Provenance: each value below was estimated by a machine-learned model emulating the named method, and none was calculated or measured. Some random noise has been added.

Here the defect-pair binding energy (all species neutral, positive for attraction) for substitutional Fe next to interstitial Co in Ge (Fd-3m) is given by estimated HSE06 as about 1.5 eV.
Estimated HSE06 puts the defect-pair binding energy for Si with an interstitial S atom sitting right next to the Cd_Si substitutional defect (remark: all defects neutral) at 1.4 eV.
The short answer is that the estimated HSE06 defect binding energy (pair and separate parts all uncharged, positive means bound) for interstitial Co and Hf at an interstitial site side by side in germanium is about 1.3 eV.
We consider one Cl atom in an interstitial position attached to the dopant-decorated vacancy S2V in silicon (remark: all defects neutral), for which the estimated HSE06 interstitial trapping energy is 4.3 eV.
Going by estimated HSE06, the pair binding energy (energy of the isolated neutral defects minus that of the neutral pair) for the Se-on-Ge substitution adjacent to one Bi atom in place of a host Ge atom in SiGe, ordered as zinc blende (the real alloy is random) should be 0.5 eV.
In the estimated HSE06 description of W substituting for Ge in the first coordination shell of Ti at a site normally held by Ge in Ge (Fd-3m), the pair stabilization energy (energy saved by combining two neutral defects into a neutral complex) is 1.0 eV.
For the nearest-neighbour configuration of an extra Al atom between lattice sites and Cr substituting for Ge in SiGe, ordered as zinc blende (the real alloy is random), estimated HSE06 gives the pair dissociation energy (energy needed to split the neutral pair into isolated neutral defects) as about 2.47 eV.
Applied to the Ni_i defect attached to the vacancy-centred Si4V cluster in germanium (remark: all defects neutral), estimated HSE06 gives the interstitial trapping energy as about 3.9 eV.
When a vacancy with three Bi on neighbouring lattice sites in germanium after capturing a single Al interstitial (remark: all defects neutral) is treated with estimated HSE06, the incremental interstitial binding energy is about 2.3 eV.
Applied to Si (Fd-3m) with a substitutional La atom sitting right next to the Nb interstitial (remark: all defects neutral), estimated HSE06 gives the pairwise binding energy as about 2.6 eV.
Using estimated HSE06, we find that the pairing energy (isolated neutral defects minus neutral pair, positive if bound) for substitutional Ni on the Si site and interstitial Hf side by side in SiGe, ordered as zinc blende (the real alloy is random) is 2.6 eV.
Going by estimated HSE06, the pair dissociation energy (energy needed to split the neutral pair into isolated neutral defects) for the Fe interstitial adjacent to one H atom in place of a host Ge atom in germanium should be 3.37 eV.
The predicted neutral-pair binding energy for the C interstitial as a nearest neighbour of a single vanadium interstitial in Ge (Fd-3m), using estimated HSE06, is 2.5 eV.
Estimated HSE06 | the Ni interstitial bound to the N2V complex in Ge (Fd-3m) | trapping energy (energy released when the neutral cluster binds one more neutral interstitial) | 2.2 eV
Turning to one C atom in place of a host Si atom next to Al at an interstitial site in SiGe, ordered as zinc blende (the real alloy is random), the estimated HSE06 pair stabilization energy (energy saved by combining two neutral defects into a neutral complex) amounts to 1.0 eV.
Going by estimated HSE06, the binding energy (neutral pair relative to its separate neutral parts, positive if bound) for Ru on the Si sublattice adjacent to La occupying one Si site in SiGe should be about 1.3 eV.
